These calculated values have been blurred a little, so none is exact

At the approximate HSE06 level, the +2 state of Mo atom at an interstitial site in Al2O3 (θ-phase, unpaired electrons: 2) shows an energy barrier for diffusion (excluding formation) (along [0 1 0]) of 1.45 eV. According to approximate r2SCAN, Ar migration by the interstitial mechanism in ZnO (space group P63mc) (wurtzite, charge 0) has a kinetic barrier to long-range diffusion (within the (0 0 1) plane) of 0.74 eV. According to approximate r2SCAN, Au migration by the interstitial mechanism in WS2 (space group P63/mmc) (bulk 2H, charge +1) (remark: r2SCAN's barrier changed by -0.10 eV from the smaller supercell to the larger, so it may not be converged in the cell's size) has a rate-limiting migration barrier (within the (0 0 1) plane) of 0.08 eV. At the approximate HSE06 level, Sc migration by the vacancy mechanism in HfO2 (space group P21/c) (monoclinic, on Hf's site, paired with a vacancy of Hf, charge -5) (remark: The guest and the vacancy have formal charges of one sign, so they may repel, and be kept together only by the definition) shows a migration barrier (along [0 0 1]) of 2.58 eV.